Calculated results with some random noise added

β-Si3N4, C_{Si}-C_{N}
functional: approximate HSE06
transition level (3−/−) above Ev: 4.81 eV

polar orthorhombic HfO2 (Pca2_1), Y_{Hf}-Sr_{Hf}
functional: approximate HSE06
remark: the host may rearrange around Sr_Hf–Y_Hf(+2); the host may rearrange around Sr_Hf(+2)
binding energy of the complex (Sr_{Hf}^2+ + Y_{Hf}^0 -> (Sr_{Hf}-Y_{Hf})^2+, positive means attraction): 0.01 eV

monoclinic ZrO2, Vac_{Zr}-Cl_{O}
functional: approximate HSE06
remark: Cl_O–v_Zr can rearrange into a lower defect; the host may rearrange around v_Zr(-2); v_Zr can rearrange into a lower defect
binding energy of the complex (Cl_{O}^+ + Vac_{Zr}^2- -> (Cl_{O}-Vac_{Zr})^-, positive means attraction): 2.94 eV

rutile SnO2, Zn_{Sn}-Al_{Sn}
functional: approximate HSE06
triple acceptor level (3−/2−) above Ev: 1.92 eV